Calculated results with some random noise added

At the approximate HSE06 level, migration of the ruthenium interstitial in SiC in F-43m (3C, q=+2) shows a ΔE$_{m}$ for 3D migration of 3.25 eV.
At the approximate HSE06 level, S on O's site next to interstitial Cu in monoclinic HfO2 in P21/c (remark: a level of S_O–Cu_i may be missing) shows a (1+/1-) defect level above the top of the valence band of 4.32 eV.
At the approximate HSE06 level, $\mathrm{V_{In}}$-mediated $\mathrm{Ga_{In}}$ diffusion in In$_{2}$O$_{3}$ in Ia-3 (bixbyite, q=-3) shows a ΔE$_{m}$ for 3D migration of 2.37 eV.
At the approximate HSE06 level, carbon replacing oxygen complexed with strontium replacing hafnium (CO–SrHf) in ordered Hf$_{0.5}$Zr$_{0.5}$O$_{2}$ in Pc (an ordered alloy) (remark: the host may rearrange around C_O–Sr_Hf(+2); the host may rearrange around C_O(+4)) shows a pair binding energy (($\mathrm{C_{O}}$-$\mathrm{Sr_{Hf}}$) (q = +2) formed from $\mathrm{C_{O}}$ (q = +4) + $\mathrm{Sr_{Hf}}$ (q = -2), energy cost of separating the pair) of 1.76 eV.